Surrogate-model predictions

compound, symmetry, system, functional, remark, result
quartz (SiO2), P3221, O on Si's site next to interstitial Cu, surrogate HSE06, shallow levels aren't counted, position of the +2/+1 level above the VBM 0.73 eV
4H-SiC, -, Pd at a site normally held by C and the Be-on-Si substitution on neighbouring sites, ML-estimated HSE06, shallow levels aren't counted, energy of the +3/+2 transition above the valence band top 0.07 eV
monoclinic HfO2, -, vacancy of Hf next to interstitial Na, ML-estimated HSE06, shallow levels aren't counted, thermodynamic charge transition level (-1/-3) from the valence band 1.82 eV
beta-Si3N4, -, nearest-neighbor pair of lutetium substituting for silicon and carbon on the silicon site, estimated HSE06, shallow levels aren't counted, ε(0/-1) − E_V 1.41 eV
HfZrO4, Pc, "In at a Hf site beside substitutional Ca on the Zr sublattice, an ordered alloy", surrogate HSE06, shallow levels aren't counted, thermodynamic -1/-3 level above the valence band 1.48 eV
cubic BN, -, C_B substitution paired with a La_B substitution, ML-predicted HSE06, shallow levels aren't counted, transition level above valence band (+2/+1) 0.29 eV
diamond-cubic Ge, -, vacancy left by a missing Ge atom and interstitial Cu side by side, ML-predicted HSE06, shallow levels aren't counted, 0/-1 level relative to the VBM 0.16 eV
monoclinic ZrO2, -, Lu_Zr-Mn_i complex, estimated HSE06, shallow levels aren't counted, +1/0 ionization level above the VBM 2.94 eV